Estimated by a model fitted to DFT

SiGe, ordered as zinc blende (the real alloy is random), extra K atom between lattice sites next to the Cu_i defect; surrogate HSE06; binding energy with the Fermi level at mid-gap -0.09 eV